Estimates, from a fitted model

# ML-estimated band gap energy [eV]; ML-estimated formation enthalpy per atom [eV/atom]; ML-estimated thermal conductivity κ [W m⁻¹ K⁻¹]; ML-estimated static dielectric constant
RbAg5(AsS4)2 1.99 -0.30 0.281 9.5
Te3GaTi 0.29 -0.65 1.11 16.0
Cu4As2Br3 1.71 -0.36 0.82 10.9
LaAgO2 3.60 -2.40 4.75 11.0
AsSCl 2.69 -0.46 1.61 16.8
BaV2BBrO7 2.53 -2.58 2.00 9.6
SmGa(SbO4)2 3.60 -2.26 5.5 13.6
K0.25Cs0.75Te2 0.90 -0.69 0.488 11.9